Predictions of a model fitted to DFT for known or invented materials (not calculations)

## orthorhombic AsBCCa3F2 (space group No. 62)
ML-r2SCAN meta-GGA results
electronic contribution to the dielectric constant: 5.15